## CaMg3Zn2Ga15 (space group R32)
ML-DFT-r2SCAN results
interband contribution to ε_2 at 3 eV: 11

## Sc6Ni5Y (space group P2/m)
ML-DFT-r2SCAN results
interband contribution to ε_2 at 3 eV: 13

## vanadium niobium boride V₂NbB₆ (space group P6/mmm, hexagonal)
ML-DFT-r2SCAN results
interband contribution to ε_2 at 3 eV: 11

## Ca₂Zn₄GaRh₃ intermetallic (space group P4̄m2, tetragonal)
ML-DFT-r2SCAN results
interband contribution to ε_2 at 3 eV: 10

## copper germanide Cu₃Ge₂ (space group Pmma, orthorhombic)
ML-DFT-r2SCAN results
interband contribution to ε_2 at 3 eV: 11

## MgAg₄In₃ intermetallic (space group C2/m, monoclinic)
ML-DFT-r2SCAN results
interband contribution to ε_2 at 3 eV: 7.1

## MnNi₄Ga intermetallic (space group R3̄m, rhombohedral)
ML-DFT-r2SCAN results
interband contribution to ε_2 at 3 eV: 11

## Zr6NbPd5 (space group Immm)
ML-DFT-r2SCAN results
interband contribution to ε_2 at 3 eV: 10